Output of a DFT surrogate for materials that may not exist (not simulated directly):

Calculations on a (111)-oriented TbRu2P2 surface (space group I4/mmm, No. 139) with ML-r2SCAN yield a ΔE_H* (r2SCAN) of -0.42 eV. With an ML model of the study of adsorption in HSE06 (starting from r²SCAN's structures), we obtain for a (023)-oriented La2Y2Mg30Zr4P3 surface (space group Cmcm, No. 63) a ΔE_ads(H2O) at the HSE06 level of -0.84 eV. With ML-RPBE, we obtain for a (001)-oriented Pt2TiGe surface (space group Pmmn, No. 59) an E_ad of C using RPBE of 3.22 eV. Calculations on a (110)-oriented ZrAg2Zn surface (space group Fm-3m, No. 225) with ML-RPBE yield an E_ad of H using RPBE of -0.59 eV. Calculations on a (010)-oriented Nd2Co2In surface (space group Cmmm, No. 65) with ML-RPBE yield an E_ad of C using RPBE of 2.13 eV. With ML-BEEF-vdW, on RPBE's structures, we obtain for a (0001)-oriented Pd3Tl2SeTe surface (space group R3m, No. 160) a ΔE_ads of O* (DFT, BEEF-vdW) of 1.63 eV. With ML-r2SCAN, we obtain for the (10-10) surface of ScNi5 (space group P6/mmm) a ΔE_S* (r2SCAN) of -3.23 eV. With an ML model of the study of adsorption in HSE06+D4 (starting from r²SCAN's structures), we obtain for the (100) surface of Ni2RhIr (space group I-4m2) an E_ads of HCOO (HSE06+D4) of -1.91 eV. Calculations on a (0001)-oriented ScNi4B surface (space group P6/mmm, No. 191) with ML-RPBE yield an E_ad of N using RPBE of -0.49 eV. Calculations on the (10-11) surface of YPt6Sb4 (space group P-6m2) with an ML model of the study of adsorption in HSE06 (starting from r²SCAN's structures) yield a HSE06-calculated sulfur adsorption energy ΔE_S of -1.19 eV. Calculations on a (11-21)-oriented Mg3Ir2Pd2O13 surface (space group P61, No. 169) with ML-RPBE yield an E_ad of H using RPBE of -1.95 eV. With ML-RPBE, we obtain for the (100) surface of MnFeB4 (space group Pmc21) an E_ad of N using RPBE of -0.58 eV. With an ML model of the study of adsorption in HSE06+D4 (starting from r²SCAN's structures), we obtain for a (201)-oriented SrCaSe2 surface (space group P4/nmm, No. 129) a hydrogen adsorption energy E_ads at the HSE06-D4 level of 1.68 eV. With ML-RPBE, we obtain for a (111)-oriented L12 NbRh3 surface an E_ad of H using RPBE of -0.65 eV. Calculations on the (110) surface of Al5Sn7 (space group I4mm) with ML-RPBE yield a RPBE-calculated adsorption energy E_ads for OH of -0.85 eV. With ML-RPBE, we obtain for the (102) surface of Mg2Zr4BeAgRu (space group P4/mmm) an E_ad of N using RPBE of -2.46 eV. Calculations on a (111)-oriented Mg2Al5 surface (space group C2/c, No. 15) with ML-RPBE yield an E_ad of H using RPBE of 0.04 eV. Calculations on a (114)-oriented Cu4Zn3Ga surface (space group I4/mmm, No. 139) with an ML model of the study of adsorption in HSE06 (starting from r²SCAN's structures) yield a HSE06-calculated hydrogen adsorption energy ΔE_H of -0.11 eV. Calculations on a (101)-oriented FrTiSb4 surface (space group Pnma, No. 62) with ML-RPBE yield a RPBE-calculated adsorption energy E_ads for CO of -0.51 eV. With an ML model of the study of adsorption in HSE06 (starting from r²SCAN's structures), we obtain for the (110) face of silver thioarsenate (Ag3AsS4) (space group P-43m, No. 215) a HSE06-calculated hydrogen adsorption energy ΔE_H of 0.02 eV. Calculations on a (0001)-oriented Mg15Cu surface (space group P-6m2, No. 187) with ML-RPBE yield an E_ad of S using RPBE of -1.77 eV. With an ML model of the study of adsorption in HSE06+D4 (starting from r²SCAN's structures), we obtain for the (010) surface of SbVO4 (space group Pbcn) an E_ads of CO (HSE06+D4) of -0.15 eV. Calculations on a (001)-oriented TaPtGe surface (space group Pnma, No. 62) with an ML model of the study of adsorption in HSE06+D4 (starting from r²SCAN's structures) yield an E_ads of H2O (HSE06+D4) of -0.94 eV. With ML-r2SCAN, we obtain for a (01-114)-oriented Se2TaMoC4 surface (space group R-3m, No. 166) a ΔE_H* (r2SCAN) of -0.39 eV. Calculations on a (103)-oriented ThNb2Si2C surface (space group P4/mmm, No. 123) with an ML model of the study of adsorption in HSE06 (starting from r²SCAN's structures) yield a ΔE_ads(CO) at the HSE06 level of -2.20 eV. With ML-RPBE, we obtain for a (112)-oriented ScMgGa3 surface (space group I4mm, No. 107) a RPBE-calculated adsorption energy E_ads for OH of -1.13 eV. Calculations on the (011) surface of La6WPd2 (space group P21/c) with ML-RPBE yield a RPBE-calculated adsorption energy E_ads for CH3 of 0.26 eV. With ML-RPBE, we obtain for a (001)-oriented BaGe8PuGa26AlO5 surface (space group I4mm, No. 107) a RPBE-calculated adsorption energy E_ads for OH of -0.34 eV. Calculations on a (010)-oriented Ca2TlAs surface (space group Cmcm, No. 63) with an ML model of the study of adsorption in HSE06+D4 (starting from r²SCAN's structures) yield an oxygen adsorption energy E_ads at the HSE06-D4 level of -0.45 eV. With ML-RPBE, we obtain for a (201)-oriented Sr2ZrWO6 surface (space group P-1, No. 2) an E_ad of H using RPBE of -0.52 eV. With ML-RPBE, we obtain for the (100) surface of Co5PdBe4Zn3 (space group I4mm) an E_ad of N using RPBE of -0.81 eV. Calculations on a (110)-oriented Mg2Pt5GaB2 surface (space group P4/mbm, No. 127) with ML-RPBE yield an E_ad of C using RPBE of 3.15 eV.